A fitted model's guesses for real and hypothetical materials (not calculations)

When a Be-on-Zn antisite (BeZn) in ZnBeTe₂ (R3m, no. 160) is calculated with ML-r2SCAN+rVV10 with HSE06 band edges (remark: further charges may be stable), the (1+/0) donor level above the valence band is 0.01 eV.
We ran ML-r2SCAN with HSE06 band edges on vanadium at the Zn position in Ag₂ZnIn₂S₅ (Cm, no. 8) (remark: further charges may be stable) and found that its (1+/0) donor level above the valence band is 1.00 eV.
We ran ML-r2SCAN with HSE06 band edges on an O self-interstitial (Oᵢ) in POBr (P2₁2₁2₁, no. 19) (remark: further charges may be stable) and found that its (1+/0) donor level above the valence band is 0.60 eV.
When Te at the As position (TeAs) in Ca₅Ga₂As₆ (Pbam, no. 55) is calculated with ML-HSE06 (remark: further charges may be stable), the (1+/0) donor level above the valence band is 0.58 eV.
We ran ML-HSE06 on Cu at the Li position (CuLi) in LiIn₅S₈ (F4̄3m, no. 216) (remark: further charges may be stable) and found that its (1+/0) donor level above the valence band is 0.84 eV.
When F at the Se position (FSe) in PRuSe (P2₁/c, no. 14) is calculated with ML-HSE06 (remark: further charges may be stable), the (1+/0) donor level above the valence band is 0.21 eV.
We ran ML-HSE06 on O vacancy in C9H7NO4Zn (C2/c) (remark: further charges may be stable) and found that its (1+/0) donor level above the valence band is 2.12 eV.
When interstitial H in K2S3 (Pnma) is calculated with ML-r2SCAN+rVV10 with HSE06 band edges (remark: further charges may be stable), the (1+/0) donor level above the valence band is 0.75 eV.
We ran ML-r2SCAN with HSE06 band edges on F on O's site in AgInU2O8 (P2/c) (remark: further charges may be stable) and found that its (1+/0) donor level above the valence band is 1.83 eV.
We ran ML-HSE06 on an Y-on-Au antisite (YAu) in YAu₂(SO₄)₄ (C2/m, no. 12) (remark: further charges may be stable) and found that its (1+/0) donor level above the valence band is 0.61 eV.
We ran ML-r2SCAN with HSE06 band edges on Ni at the Ga position (NiGa) in MgGa₂GeN₄ (I4̄2m, no. 121) (remark: further charges may be stable) and found that its (1+/0) donor level above the valence band is 0.58 eV.
We ran ML-r2SCAN with HSE06 band edges on vanadium at the Sb position in IrSb₂ (P2₁/c, no. 14) (remark: further charges may be stable) and found that its (1+/0) donor level above the valence band is 0.09 eV.
When a Hf vacancy (VHf) in MgHfO₂F₂ (Cmmm, no. 65) is calculated with ML-DD-RSH-CAM (remark: further charges may be stable), the (1+/0) donor level above the valence band is 2.24 eV.
We ran ML-HSE06 on an Al-on-Cu antisite (AlCu) in CuAlS₂ (P4̄m2, no. 115) (remark: further charges may be stable) and found that its (1+/0) donor level above the valence band is 1.86 eV.
We ran ML-r2SCAN with HSE06 band edges on a Ga self-interstitial (Gaᵢ) in Hg₂Ga₂S₅ (C2, no. 5) (remark: further charges may be stable) and found that its (1+/0) donor level above the valence band is 2.09 eV.
When a Ge vacancy (VGe) in Ti₂GeO₆ (Pnnm, no. 58) is calculated with ML-r2SCAN with HSE06 band edges (remark: further charges may be stable), the (1+/0) donor level above the valence band is 0.93 eV.
We ran ML-DD-RSH-CAM on a P vacancy (VP) in SiP₂ (C2/c, no. 15) (remark: further charges may be stable) and found that its (1+/0) donor level above the valence band is 0.52 eV.
We ran ML-HSE06 on Mn on Li's site in Li2Cr2SeS3 (C2) (remark: further charges may be stable) and found that its (1+/0) donor level above the valence band is 1.92 eV.
When a Se-on-Zn antisite (SeZn) in MgZnSe₂ (I4̄2d, no. 122) is calculated with ML-HSE06 (remark: further charges may be stable), the (1+/0) donor level above the valence band is 0.75 eV.
When Sb at the Sn position (SbSn) in Be₂Sn₂As₃P (C2, no. 5) is calculated with ML-HSE06 (remark: further charges may be stable), the (1+/0) donor level above the valence band is 1.05 eV.
We ran ML-r2SCAN with HSE06 band edges on vanadium at the Mg position in MgSiP₂ (I4̄2d, no. 122) (remark: further charges may be stable) and found that its (1+/0) donor level above the valence band is 1.01 eV.
We ran ML-HSE06 on a Te-on-Zn antisite (TeZn) in ZnTe₂ (Pa3̄, no. 205) (remark: further charges may be stable) and found that its (1+/0) donor level above the valence band is 0.17 eV.
When interstitial Hf in Hf3PdO8 (I-42m) is calculated with ML-DD-RSH-CAM (remark: further charges may be stable), the (1+/0) donor level above the valence band is 3.01 eV.
When a Te-on-Be antisite (TeBe) in BeCd₇Te₈ (F4̄3m, no. 216) is calculated with ML-DD-RSH-CAM (remark: further charges may be stable), the (1+/0) donor level above the valence band is 0.51 eV.
We ran ML-HSE06 on an In vacancy (VIn) in Mg₂InAg₇Au₂Se₈ (Fmm2, no. 42) (remark: further charges may be stable) and found that its (1+/0) donor level above the valence band is 0.25 eV.
We ran ML-HSE06 on an As-on-S antisite (AsS) in Ag₃AsS₄ (Pmn2₁, no. 31) (remark: further charges may be stable) and found that its (1+/0) donor level above the valence band is 0.28 eV.
When a Sn-on-N antisite (SnN) in MnSnN₂ (I4̄2d, no. 122) is calculated with ML-r2SCAN with HSE06 band edges (remark: further charges may be stable), the (1+/0) donor level above the valence band is 0.92 eV.
We ran ML-HSE06 on Se at the Bi position (SeBi) in LaMg₃Bi₃ (R3̄, no. 148) (remark: further charges may be stable) and found that its (1+/0) donor level above the valence band is 0.97 eV.
We ran ML-r2SCAN+rVV10 with HSE06 band edges on a S self-interstitial (Sᵢ) in SrCaS₂ (P4/nmm, no. 129) (remark: further charges may be stable) and found that its (1+/0) donor level above the valence band is 0.38 eV.
We ran ML-HSE06 on a Mg vacancy (VMg) in Mg₃₁NbC₄₈ (Cm, no. 8) (remark: further charges may be stable) and found that its (1+/0) donor level above the valence band is 0.32 eV.
When Si at the Ga position (SiGa) in BaGaSnH (P3m1, no. 156) is calculated with ML-r2SCAN with HSE06 band edges (remark: further charges may be stable), the (1+/0) donor level above the valence band is 0.81 eV.
When Ru at the Mg position (RuMg) in Cu₂MgSiS₄ (Pmn2₁, no. 31) is calculated with ML-DD-RSH-CAM (remark: further charges may be stable), the (1+/0) donor level above the valence band is 1.23 eV.